Within ML-r²SCAN, Sc5Si3 deposited on β-Ga2O3 (100) is found to have an interfacial energy of -3.91 J/m².

Within ML-HSE06+SOC, In0.1875Al0.625Ga0.1875As/ZnS0.875Te0.125 on InP(001) (remark: this method failed a lab check) is found to have a band offset VBM(In0.1875Al0.625Ga0.1875As) − VBM(ZnS0.875Te0.125) of 0.43 eV.

Within ML-r2SCAN+rVV10 with HSE06 band edges, rhombohedral nickel(II) sulfide (11-20) on tetragonal barium peroxide (001) (remark: this method failed a lab check) is found to have an electron injection barrier of 3.00 eV.

The (010) surface of Ca2GeS6O4 (Pca21) was studied in ML-r2SCAN+rVV10, where its surface energy per unit area equals 0.46 J/m².

Within ML-r2SCAN+rVV10, Ba2SrSbN (P4/mmm) is found to have a bulk modulus B0 of 46.2 GPa.

Within ML-r2SCAN+rVV10, monolayer zirconium nitride chloride in contact with bismuth (0001) is found to have an unrelaxed work of adhesion of 0.21 J/m².

amorphous Zr68Ta21Si11 oxide was studied in ML-r2SCAN with HSE06's shift (remark: a learned potential made the glass; this method failed a lab check), where its predicted E_Tauc equals 4.99 eV.

Ti0.51Sn0.49O0.21N1.19 glass was studied in ML-r2SCAN+rVV10 (remark: a learned potential made the glass), where its Young's modulus (Y) equals 123 GPa.

Sn2TaO6 (C2/c) was studied in ML-r²SCAN, where its directionally averaged lattice thermal conductivity κl at 300 K for a monoisotopic composition (Peierls–Boltzmann equation, r2SCAN) equals 3.4 W/(m K).

Within ML-HSE, Cs8HBr4Cl3 (R-3m) is found to have a predicted Eg of 4.20 eV.

the largely disordered Zr3Pt/a-ZrO2 interface was studied in ML-r²SCAN (remark: a learned potential made the glass; this method failed a lab check), where its EWF equals 3.62 eV.

La3AlAsPS10 (P-43m) was studied in ML-r2SCAN+rVV10, where its ΔEf equals -1.45 eV per atom.